# Values estimated by a neural network (not simulated directly)

1. hexagonal LaCl<sub>2</sub> (space group P6<sub>3</sub>/mmc): ML-r2SCAN+rVV10 shifted to the HSE06 gap energy at which direct absorption first reaches 1 per micrometre 1.77 eV
2. Ti3VMo (space group P21/m): ML-r2SCAN hyperbolic bandwidth 0.000 eV